Estimates for ideal, clean interfaces

Within estimated r²SCAN+rVV10, P6/mmm NbAu2(10-10) on P21/c ZrO2(110) (remark: this method failed a lab check: work of separation) is found to have a work of separation of 2.6 J/m^2.
Within estimated r²SCAN+rVV10, the V₂GaC(0001)/ScAl₃(110) interface is found to have a work of separation of 3.8 J/m^2.
Within estimated r²SCAN+rVV10, the YbHg(111)/SrS(100) interface (remark: this method failed a lab check: work of separation) is found to have a work of separation of 0.8 J/m^2.
the V₂B₃(010)/Mg₂Si(110) interface was studied in estimated r²SCAN+rVV10 (remark: this method failed a lab check: work of separation), where its work of separation equals 2.7 J/m^2.
the YP(100)/Sc₂C(0001) interface was studied in estimated r²SCAN+rVV10, where its work of separation equals 1.9 J/m^2.
the NbBO₄(110)/MgGeAs₂(110) interface was studied in estimated r²SCAN+rVV10, where its work of separation equals 0.8 J/m^2.
the TiSi₂(001) [Cmcm]/hexagonal CdS(11-20) interface was studied in estimated r²SCAN+rVV10 (remark: this method failed a lab check: work of separation), where its work of separation equals 0.9 J/m^2.
Within estimated r²SCAN+rVV10, P63/mmc La(0001) on P-6m2 TaN(11-20) is found to have a work of separation of 3 J/m^2.